# Estimates from a network trained on simulations (not calculations)

Crystal & Symmetry & System & Method & Surface formation energy [J m-2] \\
\hline
NbFe3Ga2 & P-3m1 & (10-13) surface & ML-r2SCAN & 1.85 \\